Machine-learning estimates, not calculations

surrogate HSE06 run on MgO (Fm-3m), nearest-neighbour configuration of one In atom in place of a host Mg atom and F occupying one O site finished: binding energy associated with F_O(+1) + In_Mg(0) + e⁻ → F_O–In_Mg(0) = 1.06 eV
ML-predicted HSE06 run on 2H-WS2, B on W's site next to Lu on W's site (remark: shallow levels aren't counted) finished: thermodynamic charge transition level (-1/-2) from the valence band = 0.83 eV
estimated HSE06 run on monoclinic HfO2, Ni_i interstitial beside an extra, interstitial H atom finished: charge-neutral pair binding energy = 1.55 eV
surrogate HSE06 run on 4H-SiC (P63mc), As_C-Sc_Si pair finished: binding energy (positive if they attract) (between neutral defects) = 3.24 eV
ML-predicted HSE06 run on β-Ga2O3, Be on the Ga sublattice next to the P_O substitutional defect (remark: shallow levels aren't counted) finished: -1/-2 transition level relative to the CBM (downward) = 0.79 eV
ML-estimated HSE06 run on rhombohedral LiTaO3, interstitially diffusing Sn in charge state 0 finished: migration barrier = 1.02 eV
ML-HSE06 run on cassiterite (SnO2), C on Sn's site next to F on O's site finished: binding energy (positive if they attract) (Fermi level at the valence band's top) = 0.66 eV
ML-HSE06 run on cubic BAs (F-43m), Al-on-B substitution and the F_As substitutional defect on neighbouring sites finished: binding energy (positive if they attract) (between neutral defects) = 1.59 eV